ML estimates for possibly hypothetical materials (not first-principles results):

ML-r²SCAN+rVV10 gives La4RhBr5 (space group C2/m, No. 12) an estimated electronic band gap of 0.00 eV.

ML-r²SCAN+rVV10 gives MgYb5(111) surface (space group Cmmm, No. 65) a specific surface energy of 0.89 J/m².

ML-HSE06 predicts that O vacancy in BaCo2GeO6 (space group Cmcm) (remark: further charges may be stable) has a (0/−1) defect level above the top of the valence band of 3.45 eV.

ML-r²SCAN+rVV10 predicts that silver bismuth telluride (space group Pnma, No. 62) has an electron band mass of 0.31 m_0.

ML-r²SCAN+rVV10 gives Cs3NpSn2O6 (space group C2/m) a hole effective mass m_h* of 1.84 m_0.

ML-r2SCAN gives Pt2Al3 (space group P-3m1, No. 164) an electrical resistivity at 300 K of 6.5 μΩ·cm.

ML-r2SCAN predicts that CoRu3(103) surface (space group Fm-3m, No. 225) has a specific surface energy of 2.66 J/m².

ML-r²SCAN+rVV10 gives a film of cubic HfB12(111) on face-centered cubic Pd(111) (remark: this method failed a lab check) a W_sep of 4.96 J/m².